Estimates for ideal, clean interfaces

According to ML-r²SCAN+rVV10, Al(111) on a Hf<sub>3</sub>Te<sub>2</sub>(001) substrate has a work of separation per unit area of 0.42 J m-2.
According to ML-r²SCAN+rVV10, Bi(0001) on LaGaO3(010) (orthorhombic perovskite structure) (remark: this method failed a lab check: a work of adhesion's change between two substrates) has an interface separation energy of 1 J m-2.
At the ML-r²SCAN+rVV10 level, LiGa(111) on a V<sub>3</sub>Ge(111) substrate shows a work of separation per unit area of 2.29 J m-2.
At the ML-r²SCAN+rVV10 level, P2/c InNbO4(11-1) on P63mc ZnS(10-10) [4H polytype] shows a work of separation per unit area of 0.8 J m-2.